Surrogate-model predictions

Crystal  Method  Remark  W_sep [J m⁻²]
tetragonal PdHg(110)/tetragonal Ni3P(101)  ML-r²SCAN+rVV10  -  2.5
Pnma Ca2Ge(100) on F-43m InSb(100)  ML-r²SCAN+rVV10  -  1.2
trigonal CuScS2(11-20)/tetragonal ZnIn2Te4(100)  ML-r²SCAN+rVV10  -  0.6
cubic ZrN(100)/rhombohedral Y2C(10-14)  ML-r²SCAN+rVV10  -  2
tetragonal BaTiO3(210)/rhombohedral Sr2NBr(10-14)  ML-r²SCAN+rVV10  -  2.1
orthorhombic W2C(010)/cubic PtSn2(111)  ML-r²SCAN+rVV10  -  2.6
cubic ZrN(100)/orthorhombic KAs(001)  ML-r²SCAN+rVV10  this method failed a lab check: work of separation  0.5
I4/mmm WSi2(001) on Pm-3m Ti3AlC(100)  ML-r²SCAN+rVV10  -  3.6
Fm-3m NbN(100) on R-3m TlBiTe2(0001)  ML-r²SCAN+rVV10  this method failed a lab check: work of separation  0.5
P21/c Pd7Se2(10-1) on P-6m2 WC(10-10)  ML-r²SCAN+rVV10  -  2.7
cubic La2Hf2O7(110)/orthorhombic YFeO3(001)  ML-r²SCAN+rVV10  -  1.3
tetragonal MgGeP2(100)/trigonal CaI2(0001)  ML-r²SCAN+rVV10  -  0.2
cubic V3Sb(100)/hexagonal TaB2(10-12)  ML-r²SCAN+rVV10  -  4.2
cubic LaN(100)/cubic In2O3(100)  ML-r²SCAN+rVV10  -  2.1
orthorhombic PtSi(100)/rhombohedral CaSnO3(01-12)  ML-r²SCAN+rVV10  this method failed a lab check: work of separation  1.7
rhombohedral TeO3(01-12)/rhombohedral B6O(0001)  ML-r²SCAN+rVV10  -  4.9
cubic LaPd3(111)/rhombohedral NiCl2(0001)  ML-r²SCAN+rVV10  this method failed a lab check: work of separation  0.5
Pm-3m LuMg(100) on Pm-3m FeCo(110)  ML-r²SCAN+rVV10  -  3.4
Im-3m Nb(111) on F-43m SiGe(110)  ML-r²SCAN+rVV10  this method failed a lab check: work of separation  4.1
orthorhombic Ni2Si(100)/cubic LaPb3(110)  ML-r²SCAN+rVV10  -  2.3
P21/m ZrTe3(001) on Pnnm FeP2(101)  ML-r²SCAN+rVV10  this method failed a lab check: work of separation  0.9
K(110) on top of pseudobrookite-structured Ta3N5(011)  ML-r²SCAN+rVV10  this method failed its lab check  1.2
rhombohedral Sb(0001)/trigonal MgBr2(0001)  ML-r²SCAN+rVV10  this method failed a lab check: work of separation  0.2
cubic Cu3Au(100)/orthorhombic IrSi(101)  ML-r²SCAN+rVV10  -  3.5